Estimated by a model fitted to DFT

Calculations on the complex formed by a Mg substitutional on La and a Cu interstitial defect (Mg$_{\mathrm{La}}$–Cu$_{\mathrm{i}}$) in rhombohedral perovskite LaAlO$_3$ with ML-HSE06 yield a binding energy (positive if they attract) (between neutral defects) of 5.7 eV.
With ML-predicted HSE06, we obtain for a vacancy of Ti next to interstitial Mn in rutile TiO2 (P42/mnm) a binding energy (positive if they attract) (v_Ti(-4) + Mn_i(+4) → v_Ti–Mn_i(0)) of 2.64 eV.